Machine-learning estimates.

- film of Rh2Si on zinc oxide (0001): ML-r²SCAN with HSE06 band edges (remark: this method failed a lab check) n-type SBH -0.45 eV
- amorphous silicon zirconium hafnium oxide (Zr/(Si+Zr+Hf) = 0.34, Hf/(Si+Zr+Hf) = 0.15): ML-r²SCAN+rVV10 (remark: a learned potential made the glass) modulus of elasticity 88 GPa
- ordered ZnSe0.25S0.75 in Pmm2, No. 25: ML-r²SCAN+rVV10 effective hole mass 0.67 mₑ
- Nb4Cr2Ge3N3 in C2/c: ML-DFT-r2SCAN predicted bandgap energy 0.00 eV
- K2NaInSb2 in Cmce: ML-DFT-r2SCAN (remark: without LO-TO splitting) ω_max(Γ) 192 1/cm
- GaTb3S6 in I4_1/amd, No. 141: ML-r²SCAN+rVV10 shear modulus 33.0 GPa
- Ti3Re2In2 in I4/mmm: ML-DFT (LDA) predicted bandgap energy 0.00 eV
- wurtz-stannite Cu2HgSiS4, nitrogen incorporated on the sulfur sublattice (N_{S}): ML-r²SCAN with HSE06 band edges (remark: further charges may be stable) trap level E_t − E_v (0/-) 0.49 eV
- Zn5Ni5Rh2W4 in Amm2, No. 38: ML-DFT-r2SCAN shear modulus 86 GPa
- amorphous Sb33La26Mg26Y15 oxide: an ML model of a learned potential ρ_mass 4.96 g/cc
- Rh3W in Cmmm, (001) surface: ML-RPBE DFT-RPBE adsorption energy E_ads of O -0.05 eV
- SrSbAsO5 in R-3: ML-DFT-r2SCAN ε_inf 3.61
- BeZrSiO5 in P2_1/c, No. 14: ML-DFT-r2SCAN low-frequency dielectric constant 11.7
- Cs3Na2AlGeF10 in P3m1: ML-DFT-r2SCAN effective hole mass 12.1 mₑ
- GaTiAsO6 in P-1, No. 2, vacant oxygen site (Va_{O}), in the growth that favours it most: ML-r²SCAN with HSE06 band edges (remark: further charges may be stable) formation energy with the Fermi level at midgap 0.95 eV
- Sr2GeO4 (strontium orthogermanate) in Fddd, No. 70, fluorine incorporated on the oxygen sublattice (F_{O}): ML-r²SCAN with HSE06 band edges (remark: further charges may be stable) trap level E_t − E_v (0/-) 3.92 eV
- Sb4O5Br2 in P2_1/c, No. 14: ML-DFT-r2SCAN effective hole mass 1.56 mₑ
- PC in P6_3/mmc, No. 194, vacant carbon site (Va_{C}): ML-DFT-HSE06 (remark: further charges may be stable) trap level E_t − E_v (0/-) 1.27 eV
- amorphous SiO2/HfO2 with an oxide layer of 50% Nb and 50% V: ML-DFT-r2SCAN (remark: a learned potential made the glass; this method failed a lab check; the HfO2 is largely crystalline) gate threshold voltage shift -0.267 V
- Ni3GeS in Pmc21, (011) surface: ML-RPBE adsorption energy of OH calculated with the RPBE functional 0.24 eV
- BaCa7As16O48 in P2/m: ML-DFT-r2SCAN ε_inf 3.32
- Dy6Ho2Tm9Al3O30 in P1, No. 1: ML-r²SCANh (remark: without LO-TO splitting) ω_max(Γ) 726 1/cm
- Sc3Zr6C8 in P1, (011) surface: ML-DFT-r2SCAN WF 3.47 eV
- La6C3F2(401) surface in C2/m, No. 12: ML-DFT-r2SCAN γ_surf 0.62 J/m2
- amorphous Zn46Si23Sn22Ni9 oxide: ML-r²SCAN+rVV10 (remark: a learned potential made the glass) formation energy relative to the pure elements -2.01 eV/atom
- LiCdSb in F-43m, (211) surface: ML-r²SCAN+rVV10 γ_surf 0.65 J/m2
- 1L platinum diselenide in contact with tantalum carbide (100): ML-r²SCAN+rVV10 with HSE06 band edges (remark: this method failed a lab check) n-type SBH 0.58 eV
- dysprosium chloride (001) grown on XeIF7(112): ML-r²SCAN+rVV10 (remark: this method failed a lab check) interfacial work of separation 0.21 J/m2
- Ba3Ru2O9 in C2/c, No. 15: ML-r²SCAN+U shear modulus 33.8 GPa
- YCoAs2(001) surface in P4/nmm, No. 129: ML-DFT-r2SCAN γ_surf 1.02 J/m2
- ScMgCBr in P63mc, Mn on Sc's site: an ML model of the study of a defect (r²SCAN+rVV10, against HSE06's band edges, with one trapped carrier's self-interaction removed) (remark: further charges may be stable) E_form (mid-gap Fermi level, growth conditions favoring the defect) 1.36 eV
- Sr2Hf2Ta3Fe4Sb5Se2 in I-4m2, No. 119: ML-DFT-r2SCAN E_f -0.65 eV/atom